Estimates for ideal, clean interfaces

ML-r²SCAN+rVV10 predicts that a film of P2_12_12 Pd7Se4(010) on P-3m1 SrMg2N2(10-11) (remark: this method failed a lab check: work of separation) has a work of separation of 1.42 J/m^2.
ML-r²SCAN+rVV10 predicts that a film of P6_3/mmc Ti(10-10) on Pmmn Cu3Sn(001) has a work of separation of 3.24 J/m^2.
ML-r²SCAN+rVV10 predicts that a film of Cmcm Pd3Te2(110) on I4/mmm HfH2(101) has a work of separation of 2.16 J/m^2.
ML-r²SCAN+rVV10 predicts that a film of P6_3/mmc CuS(0001) on Pnma TiSi(001) has a work of separation of 2.38 J/m^2.
ML-r²SCAN+rVV10 gives P-6m2 MoP(0001) on Pm-3m LaSn3(111) a work of separation of 3.29 J/m^2.
ML-r²SCAN+rVV10 gives a film of Pm-3n W(100) on Fm-3m Pd(111) a work of separation of 5.36 J/m^2.
ML-r²SCAN+rVV10 predicts that Fe(110)/HfO2(100) (polar orthorhombic hafnia type) (remark: this method failed a lab check: a work of adhesion's change between two substrates) has a work of separation of 1.76 J/m^2.
ML-r²SCAN+rVV10 gives a film of Cmcm YGe3(010) on I4_1/amd YSi2(001) a work of separation of 2.48 J/m^2.
ML-r²SCAN+rVV10 predicts that a film of Fm-3m PbTe(100) on P-4m2 CdZnTe2(100) [zincblende (110)] has a work of separation of 0.29 J/m^2.
ML-r²SCAN+rVV10 gives a film of Fm-3m Pb(100) on Pm-3m LaAlO3(100) (remark: this method failed a lab check: work of separation) a work of separation of 0.79 J/m^2.
ML-r²SCAN+rVV10 predicts that a film of Pm-3m ScRh3(111) on P6/mmm TiB2(0001) has a work of separation of 5.65 J/m^2.
ML-r²SCAN+rVV10 gives Pa-3 RuS2(100) on Fm-3m NaBr(110) a work of separation of 0.49 J/m^2.
ML-r²SCAN+rVV10 predicts that a film of P-3m1 BaMg2Sb2(10-11) on P4_2/mnm ZnSb2O6(100) has a work of separation of 1.09 J/m^2.
ML-r²SCAN+rVV10 gives Pnma NiSi(111) on Immm CsS(101) (remark: this method failed a lab check: work of separation) a work of separation of 1.36 J/m^2.
ML-r²SCAN+rVV10 gives Pm-3m HfIr3(110) on P4/mbm Ta3B2(110) a work of separation of 5.83 J/m^2.
ML-r²SCAN+rVV10 gives a film of Pnma NiGe(101) on Cmcm Zr3AlN(001) a work of separation of 3.28 J/m^2.
ML-r²SCAN+rVV10 gives a film of Pnma CoB(210) on Pnma SrNbO3(100) a work of separation of 2.68 J/m^2.
ML-r²SCAN+rVV10 gives a film of I4/mmm SrGa4(112) on Im-3m Cr(110) a work of separation of 2.5 J/m^2.
ML-r²SCAN+rVV10 gives a film of Cmcm Hf3AlN(001) on Pnma SrSnO3(001) (remark: this method failed a lab check: work of separation) a work of separation of 3.79 J/m^2.
ML-r²SCAN+rVV10 predicts that a film of Pm-3m NiAl(110) on Fm-3m Rb2PtCl6(110) (remark: this method failed a lab check: work of separation) has a work of separation of 0.43 J/m^2.
ML-r²SCAN+rVV10 gives a film of R-3m B13C2(01-15) on Immm Na2PtO2(011) (remark: this method failed a lab check: work of separation) a work of separation of 1.31 J/m^2.
ML-r²SCAN+rVV10 predicts that a film of Fm-3m Co(110) on P6_422 TaSi2(10-11) has a work of separation of 4.95 J/m^2.
ML-r²SCAN+rVV10 predicts that a film of Fm-3m SrF2(110) on R-3m KHoS2(10-14) has a work of separation of 0.82 J/m^2.
ML-r²SCAN+rVV10 predicts that a film of P-6m2 MoP(0001) on Pnma YScO3(001) (remark: this method failed a lab check: work of separation) has a work of separation of 2.18 J/m^2.